Machine-learning estimates, not calculations

- TiSi2(111) (Fddd)/Sb2Te3(0001) interface: ML-predicted r²SCAN+rVV10 (remark: this method failed a lab check: work of separation) work per unit area to separate the interface into two free surfaces 0.54 J/m2
- SmRh(100)/NiAl(111) interface: ML-predicted r²SCAN+rVV10 work per unit area to separate the interface into two free surfaces 4.4 J/m2